crystal, space group, method, result
IrPd₂, "P3̄m1, trigonal", ML-DFT-r2SCAN, lowest plasma frequency 6.05 eV
Ga₂CaAs₂, "P2/m, monoclinic", ML-r2SCAN + SOC, conduction spin splitting coefficient α 0.0000 eV Å